# Properties predicted by machine learning for known or invented materials (not calculations)

| compound | symmetry | method | bulk modulus B [GPa] |
|---|---|---|---|
| GaRu5Mn4 | C2/m | ML-r²SCAN | 203 |
| Ba2RhGe | P21/m | ML-r²SCAN | 29.9 |
| Zr₄CuO₂ | Cmcm | ML-r2SCAN+rVV10 | 176 |
| ScMgZr | I4mm | ML-r²SCAN | 59 |